Estimated by a model fitted to DFT

At the ML-predicted hybrid DFT (HSE06) level, a pair made of the K interstitial and the Na interstitial (K_i–Na_i) in α-quartz silicon(IV) oxide in P3221 (remark: shallow levels aren't counted) shows a (0/2+) level relative to the valence band maximum of 5.13 eV.
At the ML-predicted hybrid DFT (HSE06) level, a pair made of a S substitutional and the vanadium interstitial in diamond cubic elemental silicon in Fd-3m shows a complex binding energy (positive means attraction) for (S_Si–vanadium_i) (q = +2) formed from S_Si (q = +1) + vanadium_i (q = +1) of 0.74 eV.
According to ML-hybrid DFT (HSE06), Mn on Si's site next to Si on C's site in 4H-SiC in P63mc (remark: shallow levels aren't counted) has a (0/+) level relative to the valence band maximum of 1.39 eV.
At the estimated hybrid DFT (HSE06) level, a pair made of Mg on the Zr site and Si on the O site (Mg_Zr–Si_O) in baddeleyite (zirconium(IV) oxide) shows a complex binding energy (positive means attraction) for (Mg_Zr–Si_O) (q = +4) formed from Mg_Zr (q = -2) + Si_O (q = +6) of 3.84 eV.
At the surrogate hybrid DFT (HSE06) level, Ca on Hf's site next to S on O's site in HfO2 in Pca21 (remark: shallow levels aren't counted) shows a (2-/0) level relative to the valence band maximum of 2.54 eV.
According to ML-predicted hybrid DFT (HSE06), O on Ge's site next to interstitial Be in diamond-cubic Ge in Fd-3m has a complex binding energy (positive means attraction) for neutral pair from neutral constituents of 2.18 eV.
At the ML-predicted hybrid DFT (HSE06) level, a pair made of In on the Sn site and P on the O site (In_Sn–P_O) in rutile tin(IV) oxide in P42/mnm shows a complex binding energy (positive means attraction) for neutral pair from neutral constituents of 2.1 eV.
At the surrogate hybrid DFT (HSE06) level, a pair made of I on the N site and O on the N site (I_N–O_N) in w-aluminium nitride (remark: shallow levels aren't counted) shows a (+/3+) level relative to the valence band maximum of 3.64 eV.
At the estimated hybrid DFT (HSE06) level, a pair made of Al on the B site and Ga on the N site (Al_B–Ga_N) in hexagonal boron nitride (remark: shallow levels aren't counted) shows a (+/2+) level relative to the valence band maximum of 1.24 eV.
At the ML-estimated hybrid DFT (HSE06) level, a pair made of N on the O site and the Be interstitial (N_O–Be_i) in alpha-aluminum(III) oxide in R-3c (remark: shallow levels aren't counted) shows a (2+/3+) level relative to the valence band maximum of 0.52 eV.
At the ML-predicted hybrid DFT (HSE06) level, a pair made of Ga on the Ti site and S on the O site (Ga_Ti–S_O) in rutile (titanium(IV) oxide) (remark: shallow levels aren't counted) shows a (3+/5+) level's depth below the conduction band minimum of 2.17 eV.
At the surrogate hybrid DFT (HSE06) level, a pair made of Ba on the Hf site and a vacancy on the O sublattice (Ba_Hf–V_O) in ordered Hf0.5Zr0.5O2 in Pc (ordered alloy structure) (remark: shallow levels aren't counted) shows a (0/2+) level relative to the valence band maximum of 1.13 eV.
According to estimated hybrid DFT (HSE06), a pair made of Cu on the La site and P on the La site (Cu_La–P_La) in A-lanthanum sesquioxide (remark: shallow levels aren't counted) has a (2+/3+) level relative to the valence band maximum of 0.33 eV.
At the ML-hybrid DFT (HSE06) level, a pair made of the C interstitial and the H interstitial (C_i–H_i) in argutite (germanium(IV) oxide) shows a complex binding energy (positive means attraction) for (C_i–H_i) (q = +1) formed from C_i (q = 0) + H_i (q = +1) of 1.4 eV.
At the ML-predicted hybrid DFT (HSE06) level, Ti on Ga's site next to interstitial Be in β-Ga2O3 in C2/m shows a complex binding energy (positive means attraction) for Fermi level at the host's own trapped hole's level of -0.76 eV.
According to surrogate DFT (r2SCAN), vacancy-mediated K diffusion on the C sublattice in diamond-cubic carbon in Fd-3m (singly negative) has a migration barrier of 8.75 eV.
According to estimated hybrid DFT (HSE06), Al on Hf's site next to Sr on Si's site in HfSiO4 in I41/amd has a complex binding energy (positive means attraction) for (Al_Hf–Sr_Si) (q = 0) formed from Al_Hf (q = -1) + Sr_Si (q = +1) of 1.98 eV.
At the ML-estimated hybrid DFT (HSE06) level, a pair made of Sc on the Ga site and the N self-interstitial (Sc_Ga–N_i) in α-gallium mononitride (remark: shallow levels aren't counted) shows a (-/0) level relative to the valence band maximum of 2.44 eV.
According to surrogate hybrid DFT (HSE06), a pair made of a vacancy on the O sublattice and the K interstitial (V_O–K_i) in bixbyite diindium trioxide (remark: shallow levels aren't counted) has a (2+/3+) level relative to the valence band maximum of 2.24 eV.
At the ML-predicted DFT (r2SCAN) level, vacancy-mediated Ag diffusion on the C sublattice in rock salt tantalum(IV) carbide in Fm-3m shows a migration barrier of 4.31 eV.
According to ML-predicted hybrid DFT (HSE06), a pair made of a vacancy on the Ga sublattice and the Cu interstitial (V_Ga–Cu_i) in cubic gallium monophosphide has a complex binding energy (positive means attraction) for (V_Ga–Cu_i) (q = -2) formed from V_Ga (q = -3) + Cu_i (q = +1) of 2.41 eV.
According to ML-predicted hybrid DFT (HSE06), a pair made of As on the S site and the Cl interstitial (As_S–Cl_i) in molybdenite (moly disulfide) in P63/mmc has a complex binding energy (positive means attraction) for E_F at midgap of 0.91 eV.
At the ML-predicted hybrid DFT (HSE06) level, Hf on B's site next to K on B's site in cubic BAs in F-43m (remark: shallow levels aren't counted) shows a (0/+) level relative to the valence band maximum of 0.73 eV.
According to estimated hybrid DFT (HSE06), a pair made of Zr on the Ga site and a vacancy on the As sublattice (Zr_Ga–V_As) in zinc blende gallium monoarsenide has a complex binding energy (positive means attraction) for E_F at the VBM of 0.05 eV.